1. In0.9375Ga0.0625P/In0.5Al0.5As heterojunction grown on InP(001): ML-HSE06 + SOC (remark: this method failed a lab check) conduction band offset (In0.5Al0.5As relative to In0.9375Ga0.0625P) 0.2 eV
2. BaGeS3 in Cmcm: ML-r2SCAN ΔE_f -1.3 eV/atom
3. Sr6CuSi6Pd2Au2 in P-6m2: ML-r2SCAN shear modulus 32 GPa
4. La3BiSe6 in P21/m: ML-r²SCAN and r²SCAN+rVV10 ε_∞ 9
5. MnNi3O4 in Pm-3m: ML-r²SCAN+U (remark: without LO-TO splitting) highest phonon wavenumber at q = 0 (without LO–TO splitting) 493 cm^-1
6. Mg3In12Cu in P4/mmm: ML-r2SCAN predicted band gap 0.0 eV
7. Ir(110)/1L-GaS contact: ML-r²SCAN+rVV10 work of separation without relaxation 1.4 J/m^2
8. MoMg3N4 in Pmn21, Ta-on-Mo substitution (Ta(Mo)): ML-DD-RSH-CAM (remark: further charges may be stable) (0/1−) acceptor level above the valence band 1.2 eV